Task: estimate the ML-DFT-r2SCAN result for CaAg3As3RuO13 (P-42m).
Answer: formation energy with spin-orbit coupling -1.2 eV/atom

Q: What does ML-r2SCAN with HSE06's shift give for amorphous Zr65Sc15Si12S8 oxide (remark: a learned potential made the glass; this method failed a lab check)?
A: The refractive index at 633 nm is 2.06.

Task: estimate the ML-DFT-r2SCAN result for Ag2AlBi (R-3m).
Answer: permittivity at 633 nm (ε2) 23

Q: What does ML-DFT-r2SCAN give for Ba2BiRhO6 (Fm-3m)?
A: The states at Fermi level is 0.43 per eV per atom.

Q: What does ML-r2SCAN+rVV10 give for Ir1 O1 P1 U3 (P2₁/m, monoclinic)?
A: The density is 14 g/cm³.

Task: estimate the ML-DFT-r2SCAN result for calcium molybdenum oxide (Cmce, orthorhombic) (at 300 K).
Answer: isochoric heat capacity 2.1 MJ/(m³ K)

Q: What does ML-DFT-r2SCAN give for Al1 Pb1 Pd1 (Amm2, orthorhombic)?
A: The highest plasma frequency is 5.9 eV.

Task: estimate the ML-DFT-r2SCAN result for Nb6 Ta1 (I4/mmm, tetragonal).
Answer: elastic constant (C66) 22 GPa